Learned estimates of DFT results for materials that may not exist (not first-principles results):

[ML-r²SCAN+rVV10] glassy In44H56 (at.%, 1.885 g/cc) (remark: a learned potential made the glass): elastic modulus (E) = 51.5 GPa
[ML-r²SCAN+rVV10] glassy (In2O3)0.554(MgO)0.347(Al2O3)0.099 (remark: a learned potential made the glass): elastic modulus (E) = 114 GPa
[ML-r²SCAN+rVV10] amorphous Zn84As16 oxide (remark: a learned potential made the glass): elastic modulus (E) = 84 GPa
[ML-r²SCAN+rVV10] glassy (ZnO)0.46(SnO2)0.32(SiO2)0.22 (remark: a learned potential made the glass): elastic modulus (E) = 99 GPa
[ML-r²SCAN+rVV10] glassy (Al2O3)0.519(SiO2)0.264(ZrO2)0.186(P2O5)0.031 (remark: a learned potential made the glass): elastic modulus (E) = 128 GPa
[ML-r²SCAN+rVV10] amorphous Si75Al8Y9Ti8 oxide (remark: a learned potential made the glass): elastic modulus (E) = 69 GPa
[ML-r²SCAN] non-crystalline Ta72Ni16Co12 (at.%) (remark: a learned potential made the glass; the modulus is about 15% above a fully relaxed glass's): elastic modulus (E) = 144 GPa
[ML-r²SCAN+rVV10] glassy Ba52As12Sb36 (at.%) (remark: a learned potential made the glass): elastic modulus (E) = 28.7 GPa
[ML-r²SCAN+rVV10] glassy (MgO)0.67(GeO2)0.186(ZrO2)0.113(Al2O3)0.031 (remark: a learned potential made the glass): elastic modulus (E) = 121 GPa
[ML-r²SCAN+rVV10] glassy (Y2O3)0.429(SiO2)0.514(TiO2)0.057 (remark: a learned potential made the glass): elastic modulus (E) = 100 GPa
[ML-r²SCAN+rVV10] glassy (TeO2)0.63(SiO2)0.27(SrO)0.1 (remark: a learned potential made the glass): elastic modulus (E) = 48.1 GPa
[ML-r²SCAN+rVV10] amorphous As67Si33 oxide (remark: a learned potential made the glass): elastic modulus (E) = 48.1 GPa
[ML-r²SCAN+rVV10] amorphous Ga23Ge18Se59 (remark: a learned potential made the glass): elastic modulus (E) = 30.0 GPa
[ML-r²SCAN+rVV10] glassy B47Si32H21 (1.552 g/cc) (remark: a learned potential made the glass): elastic modulus (E) = 58 GPa
[ML-r²SCAN+rVV10] non-crystalline Sn89In11 (at.%) (remark: a learned potential made the glass): elastic modulus (E) = 44.2 GPa
[ML-r²SCAN+rVV10] amorphous Sn57Zr24Ge12P7 oxide (remark: a learned potential made the glass): elastic modulus (E) = 113 GPa